| Compound | Symmetry | Method | Remark | Result |
|---|---|---|---|---|
| Ag2KCsI4 | No. 124 | ML-r2SCAN+rVV10 | - | G-modulus 6.9 GPa |
| Ni3Ge contact to AlGaAs2(110) | - | ML-r2SCAN with HSE06 band edges | this method failed a lab check | n-type barrier height 0.81 eV |
| SnNi2LiN | No. 123 | ML-r2SCAN | - | predicted electronic band gap 0.00 eV |
| OsTi on amorphous Al2O3 with 7 O/nm² between them | - | ML-r2SCAN | a learned potential made the glass; this method failed a lab check | effective work function (EWF) 4.43 eV |